These calculated values have been blurred a little, so none is exact

[approximate hybrid DFT (HSE06)] β-gallium(III) oxide [C2/m], F_{O}–Sn_{Ga} complex: binding energy (positive if bound) for Fermi energy at mid-gap = -0.28 eV